Estimated by a model fitted to DFT

Formula & Theory & Remark & Result \\
\hline
Nb2Se(100)/Nb3B4(001) & ML-estimated r²SCAN+rVV10 & - & interface separation energy 3.25 J/m2 \\
I4/m Nb4N5(001) on C2 Ni5Ge3(110) & ML-estimated r²SCAN+rVV10 & - & interface separation energy 2.24 J/m2 \\
tantalum hemicarbide (0001)/Ag2BaS2(0001) & ML-estimated r²SCAN+rVV10 & this method failed a lab check: work of separation & interface separation energy 2.12 J/m2 \\
Pm-3m TmAu(110) on P6/mmm NbAu2(10-10) & ML-estimated r²SCAN+rVV10 & - & interface separation energy 3.38 J/m2 \\
molybdenum(111)/tin telluride (100) & ML-estimated r²SCAN+rVV10 & this method failed a lab check: work of separation & interface separation energy 2.75 J/m2 \\
potassium(110)/ruthenium diboride (210) (ruthenium diboride type) stack & ML-estimated r²SCAN+rVV10 & this method has passed no lab check, and failed one on pairs that react & work of interfacial separation per unit area 1.35 J/m2 \\
Co2Al9(101)/Mo3Ga(111) & ML-estimated r²SCAN+rVV10 & - & interface separation energy 4.31 J/m2 \\
Ti5Se4(100)/cubic germanium telluride (110) & ML-estimated r²SCAN+rVV10 & this method failed a lab check: work of separation & interface separation energy 0.44 J/m2 \\
I4/mcm Mo2B(101) on Fm-3m TaC(100) & ML-estimated r²SCAN+rVV10 & - & interface separation energy 3.45 J/m2 \\
BaMg2P2(0001)/Zr2N2S(0001) & ML-estimated r²SCAN+rVV10 & - & interface separation energy 0.86 J/m2 \\
platinum silicide (011)/tin(110) & ML-estimated r²SCAN+rVV10 & - & interface separation energy 1.54 J/m2 \\
LaZn(100)/zirconium dodecaboride (111) & ML-estimated r²SCAN+rVV10 & - & interface separation energy 4.18 J/m2 \\
SrSn(111)/ErAuSn(110) & ML-estimated r²SCAN+rVV10 & this method failed a lab check: work of separation & interface separation energy 1.48 J/m2 \\
I4/mmm Gd2BiO2(001) on I4/mmm TaNi2(001) & ML-estimated r²SCAN+rVV10 & - & interface separation energy 2.7 J/m2 \\
hafnium silicate (110)/AlGaN2(100) [wurtzite (11-20)] & ML-estimated r²SCAN+rVV10 & - & interface separation energy 1.21 J/m2 \\
HfSiS(001)/Pd16S7(110) & ML-estimated r²SCAN+rVV10 & - & interface separation energy 1.43 J/m2 \\
P-3m1 Ti2O(01-11) on P63/mmc V2GaC(10-10) & ML-estimated r²SCAN+rVV10 & - & interface separation energy 1.94 J/m2 \\
palladium diarsenide (100)/aluminum(111) & ML-estimated r²SCAN+rVV10 & - & interface separation energy 1.58 J/m2 \\
YZn(100)/Pd3Te2(010) & ML-estimated r²SCAN+rVV10 & - & interface separation energy 3.37 J/m2 \\
Sn(100) on MoB2(01−12) (rhombohedral MoB2 structure) & ML-estimated r²SCAN+rVV10 & this method has passed no lab check, and failed one on pairs that react & work of interfacial separation per unit area 2.23 J/m2 \\
iron platinum (100)/molybdenum monoboride (001) & ML-estimated r²SCAN+rVV10 & - & interface separation energy 4.74 J/m2 \\
P-31c Ti6O(0001) on Pm-3m TmAu(111) & ML-estimated r²SCAN+rVV10 & - & interface separation energy 3.3 J/m2 \\
TmIn3(100)/pentaniobium trisilicide (100) & ML-estimated r²SCAN+rVV10 & - & interface separation energy 2.92 J/m2 \\
titanium nitride (001)/Sr-ended strontium hafnate (101) (orthorhombic perovskite type) stack & ML-estimated r²SCAN+rVV10 & this method failed a lab check: a work of adhesion's change between two substrates & work of interfacial separation per unit area 1.05 J/m2 \\